{"formula": "F6Mn4O", "sg": "P2_12_12_1", "xc": "ML-r2SCAN", "highest electromechanical coupling constant K² (thickness mode) [%]": 0.24}
{"formula": "Fe3Sr8V2", "sg": "C2/m", "xc": "ML-r2SCAN", "spin polarization at the Fermi level [%]": -9}
{"formula": "C13H15CrO2", "sg": "Fd-3m", "xc": "ML-r2SCAN+rVV10", "density of states effective mass of holes [m_e]": 16.7}
{"formula": "AgAu9In2", "sg": "P4/mmm", "xc": "ML-r2SCAN", "energy of formation including the spin-orbit interaction [eV/atom]": -0.09}